Surrogate-model predictions for possibly hypothetical materials:

Crystal  Space group  Case  Functional  Result
ZrRu (110) surface  Pm-3m, cubic  -  ML-DFT-r2SCAN  F adsorption energy (r2SCAN) -2.34 eV
Pd3Ni (111) surface  Pm-3m, cubic  -  ML-RPBE  E_ads of CO (RPBE) -1.53 eV
CoNi3Pt2 (10-1) surface  P-1, triclinic  -  ML-RPBE  E_ads of OH (RPBE) 0.06 eV
AlCH (101) surface  P4/nmm, tetragonal  -  an ML model of the study of adsorption in HSE06 (starting from r2SCAN's structures)  HSE06 adsorption energy of O 0.18 eV
Al2B (211) surface  I4/mcm, tetragonal  -  ML-BEEF-vdW, on RPBE's structures  H adsorption energy (BEEF-vdW) -0.29 eV
FeCu4 (10-11) surface  R-3m, rhombohedral  -  ML-RPBE  S adsorption energy (RPBE) -1.50 eV
CrFeRuAl (102) surface  Pmmm, orthorhombic  -  ML-RPBE  E_ads of OH (RPBE) -0.79 eV
ZrTi2Zn3 (001) surface  P4/mmm, tetragonal  -  ML-DFT-r2SCAN  F adsorption energy (r2SCAN) -2.60 eV
Y2IrPtAl4 (111) surface  Amm2, orthorhombic  -  ML-DFT-r2SCAN  N adsorption energy (r2SCAN) -1.76 eV
C11H10BrNO2  P21  (110) surface  an ML model of the study of adsorption in HSE06 (starting from r2SCAN's structures)  HSE06 adsorption energy of H 0.51 eV
CrPb2Se3 (0001) surface  P-3m1, trigonal  -  an ML model of the study of adsorption in HSE06+D4 (starting from r2SCAN's structures)  HSE06-D4 adsorption energy of CO -0.31 eV
Mo4AlC3 (0001) surface  P63/mmc, hexagonal  -  ML-RPBE  E_ads of OH (RPBE) -1.09 eV
PbLa2Te4 (102) surface  I-42d, tetragonal  -  ML-DFT-r2SCAN  O adsorption energy (r2SCAN) 0.22 eV
Cu10Zn (101) surface  C2/m, monoclinic  -  ML-RPBE  E_ads of OH (RPBE) 0.13 eV
NbMg3Ir4 (101) surface  P4/mmm, tetragonal  -  ML-DFT-r2SCAN  O adsorption energy (r2SCAN) -1.35 eV
MoN  P-6m2  (0001) surface  ML-BEEF-vdW, on RPBE's structures  N adsorption energy (BEEF-vdW) -1.28 eV
Ba3ZrNb2Al4Sn3  I-4m2  (001) surface  ML-DFT-r2SCAN  H adsorption energy (r2SCAN) -0.16 eV
BaAlP4Pt3 (11-21) surface  P63/mmc, hexagonal  -  ML-DFT-r2SCAN  ΔE_ads(CO) at the r²SCAN level -1.17 eV
Ag2MnGe (110) surface  Fm-3m, cubic  -  ML-RPBE  E_ads of CO (RPBE) -0.49 eV
UNiIr2 (110) surface  P4/mmm, tetragonal  -  ML-RPBE  C adsorption energy (RPBE) 1.74 eV
bismuth octaborate (001) surface  P-1, triclinic  -  ML-RPBE  E_ads of CO (RPBE) -0.03 eV
Sc4MgCu3  Im-3m  (110) surface  ML-RPBE  S adsorption energy (RPBE) -3.26 eV
InBO2  C2/m  (100) surface  an ML model of the study of adsorption in HSE06+D4 (starting from r2SCAN's structures)  HSE06-D4 adsorption energy of OH 0.83 eV
La4MnAlSe10  P63mc  (0001) surface  ML-RPBE  H adsorption energy (RPBE) -0.14 eV